Machine-learning estimates, not calculations

We ran ML-estimated r²SCAN+rVV10 on GaN (110) [F-43m] on PrOI (001) [P4/nmm] and found that its work of separation W_sep is 0.29 J/m².

When TaC (100) [Fm-3m] on Nb3Si2 (100) [P4/mbm] is calculated with ML-estimated r²SCAN+rVV10, the work of separation W_sep is 3.12 J/m².

We ran ML-estimated r²SCAN+rVV10 on KLaS2 (0001) [R-3m] on HfO2 (101) [P42/nmc] and found that its work of separation W_sep is 0.36 J/m².

When InGaP2 (100) [P-4m2] [zincblende (110)] on TiNiSn (100) [F-43m] is calculated with ML-estimated r²SCAN+rVV10, the work of separation W_sep is 1.77 J/m².

We ran ML-estimated r²SCAN+rVV10 on Ir (111) [Fm-3m] on Ca3BiN (100) [Pm-3m] (remark: this method failed a lab check: work of separation) and found that its work of separation W_sep is 2.05 J/m².

When Rb3AuO (100) [Pm-3m] on SnO (001) [P4/nmm] is calculated with ML-estimated r²SCAN+rVV10, the work of separation W_sep is 0.51 J/m².

We ran ML-estimated r²SCAN+rVV10 on AlTi4N3 (0001) [P63/mmc] on Ir2Si (001) [Pnma] and found that its work of separation W_sep is 5.5 J/m².

We ran ML-estimated r²SCAN+rVV10 on Hf (10-11) [P63/mmc] on KAs (010) [P212121] (remark: this method failed a lab check: work of separation) and found that its work of separation W_sep is 1.56 J/m².

When InN (0001)A [P63mc] on MgCl2 (0001) [P-3m1] is calculated with ML-estimated r²SCAN+rVV10, the work of separation W_sep is 0.18 J/m².

We ran ML-estimated r²SCAN+rVV10 on ScPt3 (100) [Pm-3m] on NiGe (001) [Pnma] and found that its work of separation W_sep is 3.33 J/m².

When Nb2Se (100) [C2/m] on Ca (110) [Fm-3m] is calculated with ML-estimated r²SCAN+rVV10, the work of separation W_sep is 1.36 J/m².

When Fe2B (001) [I4/mcm] on YNi2 (100) [Fd-3m] is calculated with ML-estimated r²SCAN+rVV10, the work of separation W_sep is 4.42 J/m².

We ran ML-estimated r²SCAN+rVV10 on Ag (110) [Fm-3m] on SrGa4 (103) [I4/mmm] and found that its work of separation W_sep is 1.67 J/m².

When V3Sb (100) [Pm-3n] on NbAs (001) [I41md] is calculated with ML-estimated r²SCAN+rVV10, the work of separation W_sep is 4.95 J/m².

We ran ML-estimated r²SCAN+rVV10 on Th (111) [Fm-3m] on Pt2Si (112) [I4/mmm] and found that its work of separation W_sep is 3.99 J/m².

When P-3m1 Sb2Te(0001) on F-43m ZnS(110) is calculated with ML-estimated r²SCAN+rVV10 (remark: this method failed a lab check: work of separation), the work of separation W_sep is 0.31 J/m².